Neural-network predictions for real and hypothetical materials (not calculations).

[ML-r2SCAN+rVV10] amorphous As0.35Ta0.29S0.28Se0.08 (remark: a learned potential made the glass): energy of formation ΔE_f = -0.54 eV per atom
[ML-r2SCAN+rVV10] film of cubic TiN (100) on orthorhombic Sb2S3 (101), lattice match 2 (remark: this method failed a lab check): W_sep = 0.76 J/m2
[an ML model of a learned potential] amorphous La0.61Si0.39O1.7: ρ_mass = 5.03 g cm⁻³
[ML-revTPSS] K3IrF6 (space group P21/c): ΔH_f = -2.43 eV per atom